Machine-learning estimates, not calculations

Q: What does estimated r²SCAN+rVV10 give for Sr$_3$GeO(100) on top of orthorhombic barium titanate (010)?
A: The work of separation is 1.03 J/m².